Output of a DFT surrogate for real and hypothetical materials.

Calculations on CuCdScSe3 in P2_13 with ML-r2SCAN+rVV10 yield a predicted energy gap of 1.3 eV.
With ML-r²SCAN, we obtain for the (0 1 0) surface plane of ordered BeSe0.75S0.25 in Pmn2_1 a meta-GGA (r2SCAN) adsorption energy for *S of 0.6 eV.
With ML-r2SCAN+rVV10, we obtain for the In(001)/ML WSSe (Se side down) contact an unrelaxed work of adhesion of 0.4 J m-2.
With ML-r2SCAN+rVV10, we obtain for a-Nb17.4Zr9.4Hf3.7O69.6 (remark: a learned potential made the glass) an energy of formation of -3.2 eV atom⁻¹.
With ML-r²SCAN, we obtain for MgAgSe4 in C2/m a plasma energy ħω_p of 3.3 eV.
Calculations on an O vacancy in La4Ta2O11 in P-1 (in the growth that favours it most) with ML-r2SCAN with HSE06 band edges (remark: further charges may be stable) yield an E_form (E_F at midgap) of -1.5 eV.
Calculations on CoH4C4O6 in C2/c with ML-r²SCAN yield an electron effective mass of 5 m₀.
With an ML model of a dielectric-dependent hybrid+SOC, we obtain for the interface of β-AlGaO3 with β-Al1.5In0.5O3 on β-Al0.25Ga1.75O3(001) (remark: this method failed a lab check) a conduction band offset E_c(β-Al1.5In0.5O3) − E_c(β-AlGaO3) of -0.1 eV.